Surrogate-model predictions

Compound & Theory & W_sep [J m⁻²] \\
\hline
LaB6(111) [Pm-3m] grown on Hf2S(0001) [P6_3/mmc] & surrogate r2SCAN+rVV10 & 3.25 \\
PrHg(111) [Pm-3m] grown on Ca(100) [Fm-3m] & surrogate r2SCAN+rVV10 & 1.36 \\